# Estimates from a network trained on simulations for known or invented materials

With an ML model of the study of adsorption in HSE06+D4 (starting from r2SCAN's structures), we obtain for the ordered Na0.5Li1.5S (10-2) surface [#11] a HSE06-D4 Ead of H of 1.73 eV.
With ML-r2SCAN+rVV10, we obtain for Ba6PdN [#12] a formation energy from the elements of -0.35 eV atom⁻¹.
Calculations on a PbTi0.75Sn0.25O3/KTaO3 heterostructure grown on La0.5Y0.5ScO3(001) with an ML model of a dielectric-dependent hybrid + spin-orbit coupling (remark: this method failed a lab check) yield a conduction band offset ΔEc (positive if lower in PbSn0.25Ti0.75O3) of 0.28 eV.
With ML-r2SCAN+U, we obtain for Co4Si2Ni6Ge3O20 [R32] a hole effective mass of 12.6 mₑ.